Surrogate-model predictions

When the Pm-3m HoHg(100)/Im-3m Ra(110) interface is calculated with surrogate r2SCAN+rVV10, the work of interfacial separation is 1.45 J/m^2.

We ran surrogate r2SCAN+rVV10 on the Pd(001)/B-terminated aluminium diboride-structured AlB2(0001) interface (remark: this method has passed no lab check, and failed one on pairs that react) and found that its work of separation (WoS) is 3.69 J/m^2.

We ran surrogate r2SCAN+rVV10 on I4/mmm WSi2(101) on Fm-3m Cu(110) and found that its work of interfacial separation is 3.22 J/m^2.

When the Im-3m Fe(110)/R-3m SnSb2Te4(0001) interface is calculated with surrogate r2SCAN+rVV10 (remark: this method failed a lab check: work of separation), the work of interfacial separation is 1.8 J/m^2.

We ran surrogate r2SCAN+rVV10 on the Fddd TiSi2(001)/P4/nmm LaOF(100) interface (remark: this method failed a lab check: work of separation) and found that its work of interfacial separation is 1.4 J/m^2.

We ran surrogate r2SCAN+rVV10 on Fm-3m TbTe(100) on Pnnm RuSb2(010) (remark: this method failed a lab check: work of separation) and found that its work of interfacial separation is 1.21 J/m^2.

When the P63/mmc Ru(0001)/Fm-3m La(110) interface is calculated with surrogate r2SCAN+rVV10, the work of interfacial separation is 3.3 J/m^2.

We ran surrogate r2SCAN+rVV10 on the P63/mmc MnAs(10-10)/Fm-3m LaS(100) interface and found that its work of interfacial separation is 1.18 J/m^2.